# Output of a DFT surrogate for materials that may not exist (not first-principles results)

| compound | functional | mass density [g cm⁻³] |
|---|---|---|
| amorphous Mg70Sr12Sc10Si8 oxide | an ML model of a learned potential | 3.3 |